| Compound | Space group | System | Theory | Result |
|---|---|---|---|---|
| trigonal RbTlUCl₆ (rubidium thallium uranium chloride) | P3̄1c | - | ML-r2SCAN+U+rVV10 | m_h* 17.9 mₑ |
| monoclinic Sr₅Lu₂H₂C₁₁ | Pc | - | ML-DFT-r2SCAN | m_h* 1.59 mₑ |
| Zn7CoPbSe9 | P4 | carriers: holes | ML-HSE06 with spin-orbit coupling where it matters, averaged at 300 K, over all directions | HSE06 mean hole effective mass m_h* 0.97 mₑ |
| monoclinic NbKGeSeF₅ | P2₁/c | - | ML-r2SCAN+rVV10 | m_h* 5.3 mₑ |
| triclinic Mg₅Ge₃O₁₁ | P1̄ | - | ML-DFT-r2SCAN | m_h* 5.8 mₑ |
| orthorhombic Ca₁₅OsO₁₆ (calcium osmium oxide) | Cmmm | - | ML-DFT-r2SCAN | m_h* 11.3 mₑ |
| PdReF6 | C2/m | - | ML-r2SCAN+U | m_h* 5.9 mₑ |
| orthorhombic Mg₃MoN₄ (magnesium molybdenum nitride) | Pmn2₁ | - | ML-r2SCAN, without spin-orbit coupling, averaged at 300 K, over all directions | average effective mass of holes 2.42 mₑ |
| Na6Cr2MoO12 | Cmcm | - | ML-r2SCAN+U | m_h* 8.2 mₑ |
| monoclinic Al₇Ac₇Ba₁₀Se₂S₂₉ | C2/c | - | ML-r2SCAN+rVV10 | m_h* 3.3 mₑ |
| monoclinic Er₂GeO₅ | C2/c | - | ML-DFT-r2SCAN | m_h* 4.0 mₑ |
| monoclinic Cd₂TiLiRbTe₄S | P2₁/m | - | ML-DFT-r2SCAN | m_h* 0.73 mₑ |
| monoclinic K₃GaSe₃ (potassium gallium selenide) | C2/m | - | ML-r2SCAN+rVV10 | m_h* 3.16 mₑ |
| orthorhombic Na₂HgCl₄ (sodium mercury chloride) | Cmmm | - | ML-r2SCAN+rVV10 | m_h* 2.35 mₑ |
| tetragonal TlLi₂PS₄ | I4̄2m | - | ML-DFT-r2SCAN | m_h* 0.80 mₑ |
| orthorhombic K₁₂Cd₂Hg₃Sb₁₀ (potassium cadmium mercury antimonide) | P2₁2₁2₁ | - | ML-r2SCAN+rVV10 | m_h* 1.42 mₑ |